Surrogate-model predictions

When Zn migration by the interstitial mechanism in Cu2O in Pn-3m (cuprite, charge +2) is calculated with ML-DFT-HSE06, the migration barrier is 0.33 eV.

When nitrogen hopping between interstitial positions in wurtzite BeO (singly positive) is calculated with surrogate DFT-r2SCAN, the migration barrier is 2.27 eV.

We ran ML-DFT-r2SCAN on the platinum–vacancy pair moving on the silicon sublattice in orthorhombic NiSi and found that its migration barrier is 1.89 eV.

We ran surrogate DFT-r2SCAN on Re migration by the vacancy mechanism in GaP in F-43m (zinc-blende, on Ga's site, paired with a vacancy of Ga, charge +1) and found that its migration barrier is 2.47 eV.

We ran surrogate DFT-HSE06 on the rhenium–vacancy pair moving on the aluminum sublattice in θ-Al₂O₃ (triply negative) and found that its migration barrier is 2.88 eV.

We ran ML-DFT-r2SCAN on the strontium–vacancy pair moving on the gallium sublattice in β-Ga₂O₃ (net charge -4) and found that its migration barrier is 2.36 eV.

When vanadium migration by the interstitial mechanism in InGaZnO4 in P2/m (ordered crystalline, charge +2) is calculated with ML-estimated DFT-r2SCAN, the migration barrier is 1.16 eV.

We ran ML-estimated DFT-r2SCAN on indium hopping between interstitial positions in garnet Y₃Al₅O₁₂ (triply positive) and found that its migration barrier is 1.08 eV.